Estimated by a model fitted to DFT

cubic Ba3SnO(110)/rhombohedral LaAlO3(11-20); ML-predicted r2SCAN+rVV10 (remark: this method failed a lab check: work of separation); work of interfacial separation: 0.87 J/m2
orthorhombic BaAg2(011)/tetragonal ZrO2(001); ML-predicted r2SCAN+rVV10 (remark: this method failed a lab check: work of separation); work of interfacial separation: 0.85 J/m2
I4/mmm NbPd3(001) on Fm-3m Fe3Si(100); ML-predicted r2SCAN+rVV10; work of interfacial separation: 5.59 J/m2
P4/mmm FePd(001) on P-3m1 ZrSe2(0001); ML-predicted r2SCAN+rVV10 (remark: this method failed a lab check: work of separation); work of interfacial separation: 1.69 J/m2
cubic Co2MnGe(100)/cubic Co2MnSi(110); ML-predicted r2SCAN+rVV10; work of interfacial separation: 4.6 J/m2
cubic YAg(110)/cubic Ca3BiN(100); ML-predicted r2SCAN+rVV10 (remark: this method failed a lab check: work of separation); work of interfacial separation: 1.5 J/m2
hexagonal Tm(10-10)/orthorhombic Pt2Ge3(001); ML-predicted r2SCAN+rVV10; work of interfacial separation: 3.77 J/m2
Be(0001)/PdSi(111); ML-predicted r2SCAN+rVV10 (remark: this method has passed no lab check, and failed one on pairs that react); work of separation (WoS): 2.34 J/m2
Pb(111) on BaO(110) (rock salt structure); ML-predicted r2SCAN+rVV10 (remark: this method failed a lab check: a work of adhesion's change between two substrates); work of separation (WoS): 0.84 J/m2
P6422 TaSi2(10-10) on Pnma CaZrO3(001); ML-predicted r2SCAN+rVV10 (remark: this method failed a lab check: work of separation); work of interfacial separation: 1.99 J/m2
hexagonal Hf2S(10-12)/orthorhombic Ca3VN3(001); ML-predicted r2SCAN+rVV10 (remark: this method failed a lab check: work of separation); work of interfacial separation: 2.45 J/m2
hexagonal Ti2GaN(0001)/orthorhombic PbO(100); ML-predicted r2SCAN+rVV10 (remark: this method failed a lab check: work of separation); work of interfacial separation: 1.04 J/m2
cubic HoS(100)/hexagonal MoS2(0001); ML-predicted r2SCAN+rVV10 (remark: this method failed a lab check: work of separation); work of interfacial separation: 0.89 J/m2
tetragonal TaO2(100)/cubic TlBr(110); ML-predicted r2SCAN+rVV10 (remark: this method failed a lab check: work of separation); work of interfacial separation: 0.44 J/m2
R-3m KDyS2(10-14) on Fm-3m CsF(110); ML-predicted r2SCAN+rVV10; work of interfacial separation: 0.54 J/m2
W(110) [Pm-3n]/rhombohedral Fe2O3(01-12); ML-predicted r2SCAN+rVV10 (remark: this method failed a lab check: work of separation); work of interfacial separation: 2.77 J/m2